ML estimates for real and hypothetical materials:

Calculations on a dilute Nb impurity in nickel (Ni) (Im$\bar{3}$m, cubic) with ML-DFT-r2SCAN yield a solution energy relative to the elemental solute of -0.6 eV. Calculations on a-Sb$_{15}$Se$_{74}$Te$_{11}$ with ML-r2SCAN with HSE06's shift (remark: a learned potential made the glass; this method failed a lab check) yield an estimated Tauc-plot optical bandgap of 1.0 eV. With ML-HSE06 + spin-orbit coupling, we obtain for AlAs0.25Sb0.75/ZnS0.3125Te0.6875 on GaAs(110) (remark: this method failed a lab check) a hole barrier from AlAs$_{0.25}$Sb$_{0.75}$ into ZnS$_{0.3125}$Te$_{0.6875}$ of 0.7 eV. Calculations on Ca$_2$TiOF$_6$ (Cc, monoclinic) with ML-DFT-r2SCAN yield a static k value of 10.